Surrogate-model predictions for materials that may not exist.

[ML-r2SCAN+rVV10] a-La2O3-TiO2-B2O3 (molar ratio 42.2:51.9:5.9) (remark: a learned potential made the glass): formation energy = -3.57 eV/atom
[ML-r2SCAN+rVV10] amorphous Al63Si26B11 oxynitride with 14% N (remark: a learned potential made the glass): formation energy = -2.76 eV/atom
[ML-r2SCAN+rVV10] a-C52B29N19 (2.530 g/cc) (remark: a learned potential made the glass): formation energy = 0.02 eV/atom
[ML-r2SCAN+rVV10] a-Te68Ge17Se15 (remark: a learned potential made the glass): formation energy = 0.04 eV/atom
[ML-r2SCAN+rVV10] a-Si49C44Cu7 (2.371 g/cc) (remark: a learned potential made the glass): formation energy = 0.29 eV/atom
[ML-r2SCAN+rVV10] amorphous Zn57Sn36Ag7 oxide (remark: a learned potential made the glass): formation energy = -1.61 eV/atom
[ML-r2SCAN+rVV10] a-Te44As34Ge22 (remark: a learned potential made the glass): formation energy = 0.08 eV/atom
[ML-r2SCAN+rVV10] amorphous Si51La49 oxynitride with 25% N (remark: a learned potential made the glass): formation energy = -2.92 eV/atom
[ML-r2SCAN+rVV10] amorphous Ge16In7Te51Se26 (remark: a learned potential made the glass): formation energy = -0.08 eV/atom
[ML-r²SCAN] Mo55Ni25B13Co7 amorphous alloy (remark: a learned potential made the glass): formation energy = 0.11 eV/atom
[ML-r2SCAN+rVV10] a-HfO2-ZrO2-Y2O3-WO3 (molar ratio 62.8:23.4:6.4:7.4) (remark: a learned potential made the glass): formation energy = -3.60 eV/atom
[ML-r2SCAN+rVV10] a-Ca0.56B0.44O0.83N0.26 (remark: a learned potential made the glass): formation energy = -2.60 eV/atom
[ML-r2SCAN+rVV10] a-H30N28Si22Hf20 (1.911 g/cc) (remark: a learned potential made the glass): formation energy = -0.88 eV/atom
[ML-r2SCAN+rVV10] amorphous Te11S89 (remark: a learned potential made the glass): formation energy = 0.10 eV/atom
[ML-r2SCAN+rVV10] a-In2O3-MgO-SnO2 (molar ratio 46:27.7:26.3) (remark: a learned potential made the glass): formation energy = -1.94 eV/atom
[ML-r2SCAN+rVV10] Ta74Si21As5 amorphous alloy (remark: a learned potential made the glass): formation energy = -0.20 eV/atom